# Neural-network predictions for real and hypothetical materials

PbGeO3/NaTaxSb1−xO3 (x = 0.5) interface on a (001) SrZr0.25Hf0.75O3 substrate by an ML model of a dielectric-dependent hybrid + SOC (remark: this method failed a lab check) => valence band offset ΔEv (positive if lower in the second layer) 1.1 eV
rhombohedral LaTiAs2 (R-3m), (01-15) slab by ML-BEEF-vdW, on RPBE's structures => E_ads(H) from BEEF-vdW 0.0 eV
orthorhombic Ba2Ti2SnO8 (Cmm2) by ML-r²SCAN (remark: without LO-TO splitting) => maximum zone-center phonon frequency (no LO-TO splitting) 814 cm-1
BaZr0.75Sn0.25O3/Ba0.5Sr0.5Hf0.25Ti0.75O3 on LaAl0.75Ga0.25O3(001) by an ML model of a dielectric-dependent hybrid + SOC (remark: this method failed a lab check) => valence band offset ΔEv (positive if lower in the second layer) -0.4 eV
orthorhombic Sb (Cmce), Si in dilute solid solution by ML-r2SCAN+rVV10 => solution enthalpy referenced to the pure solute element 0.7 eV
Ca2Cu4Ir3Pd (Pmm2) by ML-r²SCAN => bare plasma frequency ωpl 3.2 eV
monoclinic K6Rb4Hg5Cl20 (Pm), 300 K by ML-r2SCAN+rVV10 => phonon thermal conductivity of the isotopically pure crystal 0.29 W/mK
Fm-3m LaMg3(100) on Pmc21 ScAlN2(100) [wurtzite (11-20)] by ML-r2SCAN+rVV10 (remark: this method failed a lab check) => work of separation 1.8 J/m^2
triclinic DyInI3Br (P-1), (011) slab by an ML model of the study of adsorption in HSE06 (starting from r2SCAN's structures) => adsorption energy E_ads of N at the HSE06 level 1.9 eV
rhombohedral Ti4Ga4Si5Mo4 (R-3m) by ML-r²SCAN => bulk modulus B 169 GPa
orthorhombic Sb6NbSn5 (Cmmm) by ML-r²SCAN => bare plasma frequency ωpl 4.8 eV
monoclinic C14H10Br2HgN4S2 (C2/c) by ML-r2SCAN+rVV10 => electron effective mass 4 m_e